Surrogate-model predictions

Task: estimate the estimated r2SCAN+rVV10 result for cubic FeNi3(111) covered by cubic HfB12(111).
Answer: work of separation 5.74 J/m²

Q: What does estimated r2SCAN+rVV10 give for scheelite-type PbWO4(101) covered by Ca(111) (remark: this method failed a lab check: a work of adhesion's change between two substrates)?
A: The work of separation is 1.35 J/m².

Q: What does estimated r2SCAN+rVV10 give for orthorhombic GdAlO3(001) covered by c-BN(110)?
A: The work of separation is 2.39 J/m².

Task: estimate the estimated r2SCAN+rVV10 result for fcc Ag(111) covered by cubic Nb3Ge(110).
Answer: work of separation 2.6 J/m²

Q: What does estimated r2SCAN+rVV10 give for antifluorite Na2Te(110) covered by body-centered tetragonal In(101) (remark: this method failed a lab check: work of separation)?
A: The work of separation is 0.45 J/m².

Q: What does estimated r2SCAN+rVV10 give for monoclinic MoO2(010) covered by TaN(10-10) (P-6m2)?
A: The work of separation is 1.24 J/m².

Q: What does estimated r2SCAN+rVV10 give for P42/nmc HfO2(001) on I-42m Cu2WS4(001)?
A: The work of separation is 0.26 J/m².

Task: estimate the estimated r2SCAN+rVV10 result for monoclinic HgCdO2(010) covered by orthorhombic FeB(110) (remark: this method failed a lab check: work of separation).
Answer: work of separation 2.17 J/m²

Q: What does estimated r2SCAN+rVV10 give for I4/mcm Zr2Ni(101) on I-4 ZnGa2S4(100) (remark: this method failed a lab check: work of separation)?
A: The work of separation is 2.37 J/m².

Q: What does estimated r2SCAN+rVV10 give for cubic ScAuSn(100) covered by hexagonal Co(0001) (remark: this method failed a lab check: work of separation)?
A: The work of separation is 2.89 J/m².

Task: estimate the estimated r2SCAN+rVV10 result for Si-terminated W5Si3-type W5Si3(110) covered by CoAl(110) (remark: this method has passed no lab check, and failed one on pairs that react).
Answer: work of separation 3.51 J/m²

Q: What does estimated r2SCAN+rVV10 give for orthorhombic BaBr2(001) covered by fcc Al(111) (remark: this method failed a lab check: work of separation)?
A: The work of separation is 0.35 J/m².